Neural-network predictions (not first-principles results).

Q: What does ML-r²SCAN give for non-crystalline silicon zinc calcium oxide (Zn/(Si+Zn+Ca) = 0.32, Ca/(Si+Zn+Ca) = 0.06) (remark: a learned potential made the glass)?
A: The static dielectric constant ε_0 is 6.43.

Q: What does ML-r²SCAN give for non-crystalline SiHfBON (14.4 at.% Si, 13.7 at.% Hf, 7 at.% B, 61 at.% O and 3.9 at.% N) (remark: a learned potential made the glass)?
A: The static dielectric constant ε_0 is 8.3.

Q: What does ML-r²SCAN give for non-crystalline phosphorus silicon oxide (P0.78Si0.22O2.39) (remark: a learned potential made the glass)?
A: The static dielectric constant ε_0 is 4.80.

Q: What does ML-r²SCAN give for amorphous S30Ge23Te47 (remark: a learned potential made the glass)?
A: The static dielectric constant ε_0 is 15.8.

Task: estimate the ML-r²SCAN result for non-crystalline titanium zinc niobium oxide (Zn/(Ti+Zn+Nb) = 0.35, Nb/(Ti+Zn+Nb) = 0.19) (remark: a learned potential made the glass).
Answer: static dielectric constant ε_0 24.5

Q: What does ML-r²SCAN give for non-crystalline aluminum silicon hafnium oxide (Si/(Al+Si+Hf) = 0.26, Hf/(Al+Si+Hf) = 0.23) (remark: a learned potential made the glass)?
A: The static dielectric constant ε_0 is 9.1.

Q: What does ML-r²SCAN give for non-crystalline SiSrON (35.7 at.% Si, 4 at.% Sr, 30.2 at.% O and 30.2 at.% N) (remark: a learned potential made the glass)?
A: The static dielectric constant ε_0 is 7.32.

Q: What does ML-r²SCAN give for amorphous In18Se59S12Te11 (remark: a learned potential made the glass)?
A: The static dielectric constant ε_0 is 17.3.

Q: What does ML-r²SCAN give for non-crystalline SiMgBON (27 at.% Si, 10.2 at.% Mg, 3.7 at.% B, 37.8 at.% O and 21.3 at.% N) (remark: a learned potential made the glass)?
A: The static dielectric constant ε_0 is 7.04.

Q: What does ML-r²SCAN give for non-crystalline boron silicon magnesium oxide (Si/(B+Si+Mg) = 0.43, Mg/(B+Si+Mg) = 0.11) (remark: a learned potential made the glass)?
A: The static dielectric constant ε_0 is 4.15.

Q: What does ML-r²SCAN give for amorphous Na72Ba14Ge14 oxide (remark: a learned potential made the glass)?
A: The static dielectric constant ε_0 is 10.3.

Q: What does ML-r²SCAN give for non-crystalline S-Sb-Ge (31 at.% Sb and 8 at.% Ge, balance S) (remark: a learned potential made the glass)?
A: The static dielectric constant ε_0 is 15.3.

Q: What does ML-r²SCAN give for amorphous Si86Sr14 oxynitride with 40% N (remark: a learned potential made the glass)?
A: The static dielectric constant ε_0 is 7.25.

Task: estimate the ML-r²SCAN result for non-crystalline tellurium lanthanum titanium oxide (La/(Te+La+Ti) = 0.36, Ti/(Te+La+Ti) = 0.06) (remark: a learned potential made the glass).
Answer: static dielectric constant ε_0 18.2

Q: What does ML-r²SCAN give for amorphous Ni37Al25Ag21Zn17 oxide (remark: a learned potential made the glass)?
A: The static dielectric constant ε_0 is 12.2.

Q: What does ML-r²SCAN give for amorphous Al90Ni10 oxide (remark: a learned potential made the glass)?
A: The static dielectric constant ε_0 is 8.9.